At the ML-r2SCAN level, amorphous Mo46Y32Hf22 oxide (remark: a learned potential made the glass) shows a static relative permittivity of 16.2. At the ML model of a learned potential level, 31.6La₂O₃-63.2SiO₂-5.3MgO glass (mol%) shows a dens. of 4.54 g cm⁻³.